Rough figures, taken from calculations and perturbed at random

ZnS (F-43m), Ca atom at an interstitial site in the +2 charge state, zinc-blende | approximate r2SCAN | diffusion barrier (in all three dimensions) 0.88 eV